Estimated by a model fitted to DFT

At the ML-estimated HSE06 level, the beryllium–tellurium complex (BeGa–TeAs) in ZB gallium arsenide shows a binding energy (positive if they attract) (Fermi level at the valence band's top) of 0.48 eV.
At the ML-estimated HSE06 level, the beryllium–carbon complex (Be_{Hf}–C_{i}) in ferroelectric orthorhombic hafnium oxide (remark: shallow levels aren't counted) shows a transition level below conduction band (-2/-4) of 1.57 eV.
At the estimated HSE06 level, the calcium–lithium complex (Ca_{Al}–Li_{i}) in sapphire (alumina) (remark: shallow levels aren't counted) shows a transition level above valence band (+2/+1) of 0.36 eV.
According to ML-predicted HSE06, I on O's site next to P on Ti's site in anatase TiO2 (I41/amd) (remark: shallow levels aren't counted) has a transition level above valence band (+6/+4) of 0.72 eV.
According to estimated HSE06, C on O's site next to Hf on Zn's site in wurtzite ZnO (P63mc) has a binding energy (positive if they attract) (between neutral defects) of 1.97 eV.
At the estimated HSE06 level, the potassium–vacancy complex (KHf–VSi) in hafnon (hafnium silicate) (remark: shallow levels aren't counted) shows a transition level below conduction band (+1/-1) of 6.16 eV.
According to ML-predicted HSE06, the boron–zinc complex (BSn–ZnSn) in rutile tin dioxide (remark: shallow levels aren't counted) has a transition level above valence band (0/-1) of 1.14 eV.
At the surrogate HSE06 level, the phosphorus–fluorine complex (P_{Y}–F_{i}) in cubic yttrium oxide (Ia-3) (remark: shallow levels aren't counted) shows a transition level above valence band (+2/+1) of 0.59 eV.